Estimates for ideal, clean interfaces

## cubic Rb₂Te (111) with a cubic HfO₂ (111) overlayer
ML-r²SCAN+rVV10 results
interfacial work of separation: 0.28 J/m²

## cubic Ca (111) with an orthorhombic Hf₃AlN (001) overlayer
ML-r²SCAN+rVV10 results
interfacial work of separation: 1.69 J/m²

## cubic MgS (100) with an orthorhombic Rb₂Se₃ (010) overlayer
ML-r²SCAN+rVV10 results
interfacial work of separation: 0.3 J/m²

## Zn (0001)/Co-terminated FeSi-type CoSi (111) interface
ML-r²SCAN+rVV10 results
remark: this method has passed no lab check, and failed one on pairs that react
interfacial work of separation: 2.05 J/m²

## cubic GaSb (110) with an orthorhombic K₂S₃ (110) overlayer
ML-r²SCAN+rVV10 results
interfacial work of separation: 0.35 J/m²

## rhombohedral Ca₂AsI (0001) with an antifluorite Na₂Te (111) overlayer
ML-r²SCAN+rVV10 results
interfacial work of separation: 0.16 J/m²

## Pb (111)/FeB-type TiB (101) interface
ML-r²SCAN+rVV10 results
remark: this method has passed no lab check, and failed one on pairs that react
interfacial work of separation: 1.94 J/m²

## cubic YPt₃ (110) with a C49 HfGe₂ (021) overlayer
ML-r²SCAN+rVV10 results
interfacial work of separation: 3.86 J/m²

## orthorhombic Ca₃VN₃ (001) with an orthorhombic BaI₂ (001) overlayer
ML-r²SCAN+rVV10 results
interfacial work of separation: 0.71 J/m²

## cubic LaCd (100) with a monoclinic Pd₇Se₂ (101̄) overlayer
ML-r²SCAN+rVV10 results
interfacial work of separation: 3.88 J/m²

## tetragonal GeO₂ (100) with a cubic ZrN (100) overlayer
ML-r²SCAN+rVV10 results
remark: this method failed a lab check: work of separation
interfacial work of separation: 1.96 J/m²

## rhombohedral NiBr₂ (0001) with an orthorhombic TiGe₂ (010) overlayer
ML-r²SCAN+rVV10 results
remark: this method failed a lab check: work of separation
interfacial work of separation: 0.33 J/m²